{"formula": "cubic InP (100) on cubic ZnTe (100)", "xc": "ML-r2SCAN+rVV10 with HSE06 band edges", "band offset VBM(InP) − VBM(ZnTe) [eV]": -0.44}
{"formula": "hexagonal GaS (0001) on trigonal La2O2Se (0001)", "xc": "ML-r2SCAN+rVV10 with HSE06 band edges", "band offset VBM(GaS) − VBM(La2O2Se) [eV]": -1.34}
{"formula": "Fm-3m SrO(100) on I41/a AgTcO4(112)", "xc": "ML-r2SCAN+rVV10 with HSE06 band edges", "band offset VBM(SrO) − VBM(AgTcO4) [eV]": 1.15}
{"formula": "P42/m La2Pd2O5(110) on Fm-3m CaS(100)", "xc": "ML-r2SCAN+rVV10 with HSE06 band edges", "band offset VBM(La2Pd2O5) − VBM(CaS) [eV]": -0.22}
{"formula": "rhombohedral CuInO2 (01-12) on orthorhombic CaSnO3 (100)", "xc": "ML-r2SCAN+rVV10 with HSE06 band edges", "band offset VBM(CuInO2) − VBM(CaSnO3) [eV]": 2.43}
{"formula": "I-42d ZnSnP2(110) on F-43m AlP(111)B, fit 3", "xc": "ML-r2SCAN+rVV10 with HSE06 band edges", "band offset VBM(ZnSnP2) − VBM(AlP) [eV]": 0.74}
{"formula": "monoclinic ZnSiO3 (110) on orthorhombic Si2N2O (110)", "xc": "ML-r2SCAN+rVV10 with HSE06 band edges", "band offset VBM(ZnSiO3) − VBM(Si2N2O) [eV]": -1.10}
{"formula": "cubic ZnS (110) on rhombohedral CaPdF6 (01-12)", "xc": "ML-r2SCAN+rVV10 with HSE06 band edges", "band offset VBM(ZnS) − VBM(CaPdF6) [eV]": 3.15}
{"formula": "cubic Ge (110) on trigonal HfS2 (0001)", "xc": "ML-r2SCAN+rVV10 with HSE06 band edges", "band offset VBM(Ge) − VBM(HfS2) [eV]": 1.53}
{"formula": "cubic AlAs (111)A on trigonal GeO2 (10-11)", "xc": "ML-r2SCAN+rVV10 with HSE06 band edges", "band offset VBM(AlAs) − VBM(GeO2) [eV]": 3.54}
{"formula": "trigonal BiPO4 (0001) on orthorhombic Sr3Sn2O7 (100)", "xc": "ML-r2SCAN+rVV10 with HSE06 band edges", "band offset VBM(BiPO4) − VBM(Sr3Sn2O7) [eV]": -0.36}
{"formula": "tetragonal Bi2MgO6 (100) on rhombohedral LaAlO3 (11-20)", "xc": "ML-r2SCAN+rVV10 with HSE06 band edges", "band offset VBM(Bi2MgO6) − VBM(LaAlO3) [eV]": -0.36}
{"formula": "R-3m RbTmS2(10-14) on R-3m BaSiF6(10-10)", "xc": "ML-r2SCAN+rVV10 with HSE06 band edges", "remark": "4f levels left out", "band offset VBM(RbTmS2) − VBM(BaSiF6) [eV]": 5.36}
{"formula": "orthorhombic Gd3GaO6 (110) on monoclinic ScAl3N4 (010) [wurtzite (11-20)]", "xc": "ML-r2SCAN+rVV10 with HSE06 band edges", "remark": "4f levels left out", "band offset VBM(Gd3GaO6) − VBM(ScAl3N4) [eV]": -0.94}
{"formula": "cubic CdSe (110) on orthorhombic AlGaN2 (010) [wurtzite (10-10)]", "xc": "ML-r2SCAN+rVV10 with HSE06 band edges", "band offset VBM(CdSe) − VBM(AlGaN2) [eV]": 0.88}
{"formula": "cubic KZnF3 (100) on tetragonal MgSb2O6 (100)", "xc": "ML-r2SCAN+rVV10 with HSE06 band edges", "band offset VBM(KZnF3) − VBM(MgSb2O6) [eV]": -0.48}
{"formula": "cubic LiH (100) on rhombohedral BaSnF6 (01-12), lattice match 3", "xc": "ML-r2SCAN+rVV10 with HSE06 band edges", "band offset VBM(LiH) − VBM(BaSnF6) [eV]": 5.78}
{"formula": "Cmce KO(010) on P2/c ZnWO4(010)", "xc": "ML-r2SCAN+rVV10 with HSE06 band edges", "band offset VBM(KO) − VBM(ZnWO4) [eV]": 2.66}
{"formula": "Fm-3m NaBr(100) on Fm-3m SrSe(100)", "xc": "ML-r2SCAN+rVV10 with HSE06 band edges", "band offset VBM(NaBr) − VBM(SrSe) [eV]": -1.93}
{"formula": "rhombohedral Bi2Se3 (0001) on orthorhombic GeSe (100)", "xc": "ML-r2SCAN+rVV10 with HSE06 band edges", "band offset VBM(Bi2Se3) − VBM(GeSe) [eV]": -0.79}
{"formula": "tetragonal Ca4Sb2O (001) on cubic MgSe (100)", "xc": "ML-r2SCAN+rVV10 with HSE06 band edges", "band offset VBM(Ca4Sb2O) − VBM(MgSe) [eV]": 1.43}
{"formula": "tetragonal MgGeP2 (110) on cubic SiGe (110)", "xc": "ML-r2SCAN+rVV10 with HSE06 band edges", "band offset VBM(MgGeP2) − VBM(SiGe) [eV]": -1.13}
{"formula": "orthorhombic Ba3P4 (010) on cubic GaP (110)", "xc": "ML-r2SCAN+rVV10 with HSE06 band edges", "band offset VBM(Ba3P4) − VBM(GaP) [eV]": 0.63}
{"formula": "cubic RbCl (100) on tetragonal RbN3 (001)", "xc": "ML-r2SCAN+rVV10 with HSE06 band edges", "band offset VBM(RbCl) − VBM(RbN3) [eV]": -0.99}